NiCo2O6 [Cm, no. 8] was studied in ML-r2SCAN+U, where its mean electron mass equals 4.1 electron masses.

Within ML-r2SCAN+U, Pt2Tl3Cr(PO4)6 [C2] is found to have a mean electron mass of 3.1 electron masses.